ML estimates for known or invented materials (not calculations):

Calculations on K2Cr2GeO6 [C2/m, monoclinic] with ML-r2SCAN+U yield an estimated band gap of 3.70 eV.

With ML-r2SCAN+U, we obtain for CoTiTaO6 [Cmm2] an estimated band gap of 1.60 eV.

With ML-DFT-r2SCAN, we obtain for the (0001) surface of Al2BP3O12 [P63/m] an ionization energy of 7.14 eV.

Calculations on NaCu3O2 [R-3m] (at 300 K) with ML-r2SCAN+U yield an isotopically pure lattice thermal conductivity of 3.4 W/(m K).